Machine-learning estimates, not calculations

Crystal	Space group	System	Theory	Result
4H-SiC	P63mc	arsenic atom occupying a silicon site paired with tellurium in place of one silicon atom	ML-estimated HSE06	binding energy associated with As_Si(+1) + Te_Si(+1) → As_Si–Te_Si(+2) -0.38 eV
monoclinic HfO2	-	complex of substitutional molybdenum on the hafnium sublattice and a Nb_Hf substitution	surrogate HSE06	reaction energy gain for Mo_Hf(0) + Nb_Hf(-1) → Mo_Hf–Nb_Hf(-1) 0.11 eV
α-Al2O3	-	one Li atom in an interstitial position and the H interstitial on neighbouring sites	estimated HSE06	energy gain upon H_i(+1) + Li_i(+1) → H_i–Li_i(+2) -0.13 eV